Calculated results with some random noise added

approximate HSE06 predicts that a complex of Ca in place of one Hf atom and Mg substituting for Hf in monoclinic HfO2 (remark: the host may rearrange around Ca_Hf–Mg_Hf(0); the host may rearrange around Ca_Hf–Mg_Hf(-2)) has a ε(0/-2) above the valence band maximum of 1.46 eV.